Properties predicted by machine learning for known or invented materials (not calculations).

Calculations on BaAl2TiO6 (C2/c) with ML-r²SCAN yield an elastic shear modulus of 32.1 GPa.
Calculations on (Al2O3)0.288(HfO2)0.403(In2O3)0.151(SnO2)0.158 glass with ML-r²SCAN+rVV10 (remark: a learned potential made the glass) yield a ΔE_form of -2.89 eV/atom.